{"formula": "BaAl2As2", "sg": "P21/c", "xc": "ML-DD-r2SCANH with spin-orbit coupling", "predicted band gap [eV]": 1.8}
{"formula": "Zn2VO4(OH)", "sg": "Pnma", "xc": "ML-HSE06", "predicted band gap [eV]": 4.4}
{"formula": "ordered Ge0.25Si0.75S2", "sg": "P-4", "xc": "ML-HSE06", "predicted band gap [eV]": 3.4}
{"formula": "Ca3TiV5Fe2O18", "sg": "P-3m1", "xc": "ML-HSE06", "predicted band gap [eV]": 1.2}
{"formula": "MgBe6C2N2", "sg": "I4/mmm", "xc": "ML-HSE06", "predicted band gap [eV]": 2.8}
{"formula": "Sr6Rh4SeS7O4", "sg": "R-3m", "xc": "ML-HSE06", "predicted band gap [eV]": 1.7}
{"formula": "BaThP2", "sg": "Cc", "xc": "ML-GW (G0W0@r2SCAN)", "predicted band gap [eV]": 1.1}
{"formula": "Cs4BiGa3S8", "sg": "F222", "xc": "ML-HSE06", "predicted band gap [eV]": 3.5}
{"formula": "Y16SnN7S8", "sg": "P-1", "xc": "ML-HSE06", "predicted band gap [eV]": 0.0}
{"formula": "Nd2CaSnO6", "sg": "P21/c", "xc": "ML-HSE06", "remark": "4f levels left out", "predicted band gap [eV]": 5.8}
{"formula": "MgTcF6", "sg": "R-3", "xc": "ML-HSE06", "predicted band gap [eV]": 4.3}
{"formula": "ordered Si1.5Ge3.5Te1.5Se2.5", "sg": "C222", "xc": "ML-HSE06", "predicted band gap [eV]": 0.8}
{"formula": "6H-perovskite Ba3MgRu2O9", "xc": "ML-HSE06", "predicted band gap [eV]": 2.7}
{"formula": "ZnIn2SnAs4", "sg": "I-42m", "xc": "ML-G0W0 with spin-orbit coupling", "predicted band gap [eV]": 0.4}
{"formula": "HgPd2S3", "sg": "Fdd2", "xc": "ML-GW (G0W0@HSE06)", "predicted band gap [eV]": 1.0}
{"formula": "Mg5Ga7O16", "sg": "P2/m", "xc": "ML-HSE06", "predicted band gap [eV]": 0.3}
{"formula": "EuTaTeO6", "sg": "P-31c", "xc": "ML-HSE06", "predicted band gap [eV]": 0.4}
{"formula": "CaSn2O6", "sg": "Pnma", "xc": "ML-HSE06", "predicted band gap [eV]": 3.1}
{"formula": "AgIn3As2O2", "sg": "P-4m2", "xc": "ML-HSE06+D3", "predicted band gap [eV]": 0.0}
{"formula": "B2InO6", "sg": "P42/mnm", "xc": "ML-HSE06", "predicted band gap [eV]": 0.1}
{"formula": "BaFeTc2Ir2O12", "sg": "P3m1", "xc": "ML-HSE06", "predicted band gap [eV]": 0.1}
{"formula": "Cu(HSO4)2", "sg": "I-4m2", "xc": "ML-DD-r2SCANH with spin-orbit coupling", "predicted band gap [eV]": 6.0}
{"formula": "barium orthothiophosphate", "sg": "P21/c", "xc": "ML-GW (G0W0@r2SCAN)", "predicted band gap [eV]": 4.1}
{"formula": "La12BiAs2Se9", "sg": "Cmm2", "xc": "ML-HSE06", "predicted band gap [eV]": 0.0}
{"formula": "ScIn7W4Se16S8", "sg": "P3m1", "xc": "ML-HSE06", "predicted band gap [eV]": 1.1}
{"formula": "Na5Ca3Hf4As9O30", "sg": "Pmn21", "xc": "ML-HSE06", "predicted band gap [eV]": 4.8}
{"formula": "SmZn8Mo", "sg": "I4/mmm", "xc": "ML-HSE06", "remark": "4f levels left out", "predicted band gap [eV]": 0.0}
{"formula": "LiSrYS3", "sg": "Pnma", "xc": "ML-GW (G0W0@r2SCAN)", "predicted band gap [eV]": 3.8}
{"formula": "ordered In0.5Ga0.5O", "sg": "P21/m", "xc": "ML-HSE06", "predicted band gap [eV]": 0.1}
{"formula": "SrPb3F8", "sg": "I4/mmm", "xc": "ML-HSE06", "predicted band gap [eV]": 5.8}
{"formula": "KLi3ZrS4", "sg": "P-43m", "xc": "ML-HSEsol", "predicted band gap [eV]": 4.4}
{"formula": "Mg3O2S", "sg": "Cmcm", "xc": "ML-HSE06", "predicted band gap [eV]": 4.3}